Estimates for ideal, clean interfaces

| Compound | Theory | Remark | Work of separation W_sep [J/m2] |
|---|---|---|---|
| P4/nmm Ta2Se(001) on P42/mnm MoO2(001) | estimated r2SCAN+rVV10 | - | 1.06 |
| cubic hafnium carbide (100) on tetragonal barium trisulfide (100) | estimated r2SCAN+rVV10 | this method failed a lab check: work of separation | 1.25 |
| cubic chromium nitride (100) on trigonal barium zincate (01-12) | estimated r2SCAN+rVV10 | - | 1.38 |
| hexagonal zinc sulfide (10-10) on stannite silver zinc tin sulfide (110) | estimated r2SCAN+rVV10 | - | 0.54 |
| iridium (001) on yttrium hexaboride (111) | estimated r2SCAN+rVV10 | this method has passed no lab check, and failed one on pairs that react | 3.86 |
| α-Ti3SiC2 (0001) on bcc molybdenum (100) | estimated r2SCAN+rVV10 | - | 5.53 |
| cubic cesium lead fluoride (100) on antifluorite sodium oxide (111) | estimated r2SCAN+rVV10 | - | 0.58 |
| tetragonal titanium aluminide (001) on orthorhombic scandium digermanide (021) | estimated r2SCAN+rVV10 | - | 3.57 |
| calcium (111) on TaN-terminated ditantalum nitride (10−11) | estimated r2SCAN+rVV10 | this method has passed no lab check, and failed one on pairs that react | 2.08 |
| Pnma MoGe2(101) on I41md NbP(001) | estimated r2SCAN+rVV10 | - | 3.85 |
| tetragonal TaMoN (001) on B20 PdGa (100) | estimated r2SCAN+rVV10 | - | 1.66 |
| Pt(001) on GaN(10−10) (wurtzite structure) | estimated r2SCAN+rVV10 | this method failed its lab check | 2.76 |
| Pnma SrNbO3(010) on I-42d CaGeN2(001) | estimated r2SCAN+rVV10 | this method failed a lab check: work of separation | 3.37 |
| hexagonal manganese arsenide (10-10) on cubic strontium titanate (100) | estimated r2SCAN+rVV10 | this method failed a lab check: work of separation | 0.67 |
| cubic iridium (110) on monoclinic lanthanum vanadate (010) | estimated r2SCAN+rVV10 | this method failed a lab check: work of separation | 1.24 |
| C15 NdPt2 (110) on rock-salt lanthanum bismuthide (100) | estimated r2SCAN+rVV10 | - | 1.9 |